{"compound": "rhombohedral LiMg8N6", "space_group": "No. 148", "system": "(3-1-21) face", "method": "ML-r2SCAN", "work function [eV]": 3.82}
{"compound": "tetragonal Mn2P2Zr", "space_group": "No. 139", "system": "(112) face", "method": "ML-r2SCAN", "work function [eV]": 4.15}